triclinic Cr2O21P6Pb3Ti [P-1]
functional: ML-r2SCAN
lattice contribution to the thermal conductivity at 300 K (directional average, single isotope per element, r2SCAN + BTE): 1.31 W/(m·K)

Mg2Pd6B [P4/mmm], (212) surface
functional: ML-r2SCAN
E_vac − E_F: 4.48 eV

Mn5Si3 [P63/mcm], (10-12) surface
functional: ML-r2SCAN
specific surface energy: 1.71 J/m2

monoclinic O6Sc2SiSr [C2/c]
functional: ML-r2SCANh
remark: without LO-TO splitting
ω_max(Γ): 986 cm-1

La0.5Bi0.5Al0.25Sc0.75O3–AgTa0.75Sb0.25O3 heterointerface (substrate: KNbO3(001))
functional: an ML model of a dielectric-dependent hybrid+SOC
remark: this method failed a lab check
conduction band offset of AgTa0.75Sb0.25O3 with respect to La0.5Bi0.5Al0.25Sc0.75O3: -0.75 eV

amorphous Si87Al13 oxynitride with 28% N
functional: ML-r2SCAN
remark: a learned potential made the glass
form. energy: -2.31 eV per atom

crystalline CdZr on amorphous HfO2
functional: ML-r2SCAN
remark: a learned potential made the glass
rigid work of separation: 2.76 J/m2

cubic O2Ti(111) surface [Fd-3m]
functional: ML-r2SCAN
specific surface energy: 0.89 J/m2

non-crystalline Si0.67Pb0.17Ba0.16O1.67
functional: ML-r2SCAN with HSE06's shift
remark: a learned potential made the glass; this method failed a lab check
estimated Tauc gap energy E_T: 4.76 eV

orthorhombic Cs3Hf2K3O9Ti [P212121]
functional: ML-r2SCAN, quasi-harmonic to first order
r²SCAN orientation-averaged coefficient of linear thermal expansion at 300 K: 17.5 ppm/K

β-Ga2O3–β-AlIn0.25Ga0.75O3 heterointerface (substrate: β-Al0.5Ga1.5O3(001))
functional: an ML model of a dielectric-dependent hybrid+SOC
remark: this method failed a lab check
conduction band offset of β-AlIn0.25Ga0.75O3 with respect to β-Ga2O3: 0.52 eV

amorphous Hf54Si33Al13 oxynitride with 6% N
functional: ML-r2SCAN+rVV10
remark: a learned potential made the glass
energy of formation from the elements: -3.25 eV per atom